{"formula": "amorphous Hf47Sc30Al18Zn5 oxide", "xc": "ML-r2SCAN", "remark": "a learned potential made the glass", "zero-frequency dielectric constant": 18}